ML estimates for materials that may not exist (not calculations):

| Formula | Space group | Theory | Remark | Predicted band gap [eV] |
|---|---|---|---|---|
| CaIn₂SnAs₂N₂ | I4/m, #87 | ML-HSE06 hybrid DFT | - | 0.70 |
| Rb₂Te₂ (rubidium telluride) | Pbam, #55 | ML-GW (G0W0 from r²SCAN) | - | 2.23 |
| LiFe₃F₈ (lithium iron fluoride) | Cm, #8 | ML-HSE06 hybrid DFT | - | 1.28 |
| Rb2NpSn4PtO12 | P21 | ML-HSE06 hybrid DFT | - | 2.23 |
| PuIn₃Fe₂Si₂H₄ | R3̄m, #166 | ML-HSE06 hybrid DFT | - | 0.00 |
| NaLiHgO₂ (sodium lithium mercury oxide) | Cccm, #66 | ML-HSE06 hybrid DFT | - | 3.42 |
| HfTiCo₃Cu₃O₁₂ | P2/c, #13 | ML-HSE06 hybrid DFT | - | 1.43 |
| LiAgZnGeO₄ | I4̄, #82 | ML-HSE06 hybrid DFT | - | 2.41 |
| KNaIn₂Cl₈ (potassium sodium indium chloride) | I4̄, #82 | ML-HSE06 hybrid DFT | - | 4.92 |
| RhHf₄N₅ (rhodium hafnium nitride) | I4/m, #87 | ML-HSE06 hybrid DFT | - | 0.00 |
| Ca₂FeF₆ (calcium iron fluoride) | P4₂/mnm, #136 | ML-HSE06 hybrid DFT | - | 4.10 |
| RuBe₃Cd₄Ge₈P₁₆ | I4̄, #82 | ML-HSE06 hybrid DFT | - | 0.78 |
| CuPtO₂ (copper platinum oxide) | Pmna, #53 | ML-HSE06 hybrid DFT | - | 2.46 |
| MgPd3O8 | C2/m | ML-HSE06 hybrid DFT | - | 0.60 |
| Mn₃Au₂CCl₃O₂₁ | R3, #146 | ML-HSE06 hybrid DFT | - | 2.42 |
| Sc₂ZrTe₅ (scandium zirconium telluride) | Pnma, #62 | ML-HSE06 hybrid DFT | - | 0.67 |
| Nd₂Pd₄Ru₃Pt₄Au₂ | Cm, #8 | ML-HSE06 hybrid DFT | 4f levels left out | 0.00 |
| Tl₂SrO₂ (thallium strontium oxide) | P3̄m1, #164 | ML-HSE06 hybrid DFT | - | 2.16 |
| Cs₂KYbF₆ (cesium potassium ytterbium fluoride) | Fm3̄m, #225 | ML-HSE06 hybrid DFT | - | 6.36 |
| Cs₂SrCeSe₄ (cesium strontium cerium selenide) | P2/m, #10 | ML-HSE06 hybrid DFT | - | 1.69 |
| LiZnInSe₃ (lithium zinc indium selenide) | Cm, #8 | ML-QSGW | - | 3.22 |
| BiP | F-43m | ML-DD-RSH-CAM with spin-orbit coupling | - | 0.28 |
| AlTi5N4 | C2/m | ML-HSE06 hybrid DFT | - | 0.00 |
| PbN2I2 | C2/m | ML-HSE06 hybrid DFT | - | 3.33 |
| C₁₂H₁₀CuN₂O₈ | P1̄, #2 | ML-DD-r²SCANH with spin-orbit coupling | - | 4.97 |
| Ge5H3N3 | P212121 | ML-HSE06 hybrid DFT | - | 2.36 |
| CaCdSe₂ (calcium cadmium selenide) | R3c, #161 | ML-DD-r²SCANH with spin-orbit coupling | - | 2.94 |
| C6H8N2O2Cl | P-1 | ML-HSE06 hybrid DFT | - | 3.71 |
| Ca2NbO4 | Pbam | ML-HSEsol | - | 1.97 |
| LaTi₃S₆ (lanthanum titanium sulfide) | P1̄, #2 | ML-HSE06 hybrid DFT | - | 1.15 |
| Lu-V-Bi compound LuVBi₂ | P2₁/m, #11 | ML-HSE06 hybrid DFT | - | 0.00 |
| Sc₆Ag₂Sn₄Se₈S | C2/m, #12 | ML-HSE06 hybrid DFT | - | 0.00 |